Au(111) on CeO2(110) (fluorite structure)
functional: ML-r2SCAN+rVV10
remark: this method failed a lab check
W_sep: 0.79 J m⁻²

VPd14 (1 1 0) surface (P4_2/mnm, tetragonal)
functional: ML-DFT (r2SCAN)
specific surface energy: 1.70 J m⁻²

monolayer HfSe2 in contact with NiAl(110)
functional: ML-r2SCAN+rVV10
unrelaxed work of separation W_sep: 0.50 J m⁻²

Ba2BiS (0 0 1) surface (Pmma, orthorhombic)
functional: ML-DFT (r2SCAN)
ΔE_CO* (r2SCAN): -0.49 eV

Au (I4/mmm), dilute Ba solute
functional: ML-DFT (r2SCAN)
solution energy E_sol (elemental solute reference): -0.59 eV

CsTeO2F (P222_1, orthorhombic)
functional: ML-hybrid DFT (HSE06)
estimated bandgap: 4.96 eV

Zr (zirconium) (P6/mmm, hexagonal), single platinum impurity atom
functional: ML-DFT (r2SCAN)
solution energy E_sol (elemental solute reference): -1.36 eV

MgGe (P2_1/m, monoclinic)
functional: ML-DFT (r2SCAN)
estimated bandgap: 0.00 eV